Learned estimates of DFT results for real and hypothetical materials.

Q: What does ML-r²SCAN give for an AuBi gate electrode on HfO₂ (remark: a learned potential made the glass; this method failed a lab check)?
A: The effective work function is 4.34 eV.

Task: estimate the ML-r²SCAN result for CeNiAl (space group No. 189).
Answer: E_f -0.52 eV atom⁻¹

Task: estimate the ML-r2SCAN+rVV10 result for a-Se₆₀In₂₄Sn₁₆ (remark: a learned potential made the glass).
Answer: formation energy -0.46 eV atom⁻¹

Task: estimate the ML-DD-RSH-CAM result for a vacant O site (VO) in Tb₃OPSe₂ (space group No. 12) (remark: further charges may be stable; 4f levels left out).
Answer: (0/+) CTL above the VBM 1.80 eV

Q: What does ML-r2SCAN+rVV10 give for F-43m ScAuSn(110) on I-42d CuInS2(110) (remark: this method failed a lab check)?
A: The W_sep is 1.44 J/m².

Q: What does ML-r2SCAN+rVV10 give for CsLuZnS₃ (space group No. 63)?
A: The electron band mass is 0.62 m₀.

Task: estimate the ML-r²SCAN result for V₂FeIr (space group No. 131).
Answer: predicted electronic band gap 0.00 eV

Task: estimate the ML model of a dielectric-dependent hybrid + spin-orbit coupling result for the Sr₀.₅Pb₀.₅TiO₃/Ba₀.₅Sr₀.₅ZrO₃ interface grown on KTa₀.₂₅Nb₀.₇₅O₃(001) (remark: this method failed a lab check).
Answer: ΔE_v (Sr₀.₅Pb₀.₅TiO₃ relative to Ba₀.₅Sr₀.₅ZrO₃) 1.36 eV

Q: What does ML-r²SCAN give for CsYHgSe₃ (space group No. 63)?
A: The directionally averaged lattice thermal conductivity κ_l at room temperature for a monoisotopic composition (Peierls–Boltzmann equation, r2SCAN) is 0.86 W/m·K.

Task: estimate the ML-r²SCAN result for NiCu6Ga5 (space group Cmmm).
Answer: predicted electronic band gap 0.00 eV

Task: estimate the ML-r²SCAN result for AlGaN₂(101̄0) with a Ru overlayer.
Answer: interfacial energy 3.03 J/m²

Q: What does ML-r2SCAN+U give for Mn2HfO4 (space group R3)?
A: The E_f is -2.78 eV atom⁻¹.

Q: What does ML-r2SCAN+rVV10 give for bilayer CuF(SeH) (remark: this method failed a lab check)?
A: The work of separation W_sep is 0.472 J/m².

Task: estimate the ML-r²SCAN result for the Ba₂GaGe₃(111) surface (space group No. 69).
Answer: surface energy σ 0.48 J/m²

Task: estimate the ML-r²SCAN result for a-Se₅₅Si₄₁Ga₄ (remark: a learned potential made the glass).
Answer: static relative permittivity 7.7

Task: estimate the ML-HSE06 result for La₂Ni₆Pd₃C₂₄N₂₆ (space group No. 25).
Answer: optical dielectric constant 3.10

Q: What does ML-r²SCAN give for the MnCu₅Sn₂(100) surface (space group No. 38)?
A: The surface energy σ is 0.94 J/m².

Task: estimate the ML-r2SCAN+rVV10 with HSE06 band edges result for hexagonal AlN(112̄0) with a monoclinic MoO₂(100) overlayer (remark: this method failed a lab check).
Answer: Φ_Bn 3.20 eV

Task: estimate the ML-r2SCAN+rVV10 result for amorphous Zr at 2.729 g/cm³ (remark: a learned potential made the glass).
Answer: modulus of elasticity 90 GPa

Q: What does ML-r²SCAN give for Tl4Zn3V3O12Cl (space group P63)?
A: The electronic contribution to the dielectric constant from r2SCAN is 3.89.

Q: What does an ML model of a dielectric-dependent hybrid + spin-orbit coupling give for the SrTi₀.₇₅Ge₀.₂₅O₃/LaScO₃ interface grown on KNbO₃(001) (remark: this method failed a lab check)?
A: The ΔE_c (LaScO₃ relative to SrTi₀.₇₅Ge₀.₂₅O₃) is 2.51 eV.

Q: What does ML-r2SCAN with HSE06 band edges give for Ge(111) with a Nb₄N₅ overlayer (remark: this method failed a lab check)?
A: The Φ_Bn is 0.67 eV.

Q: What does ML-r²SCAN give for the (211) surface of Ca4Eu4Sb3O3 (space group I-43d)?
A: The r²SCAN adsorption energy of H is -0.87 eV.

Task: estimate the ML-r2SCAN+rVV10 result for the (01-2) surface of NiZr9O15 (space group P-1).
Answer: electron work function 2.96 eV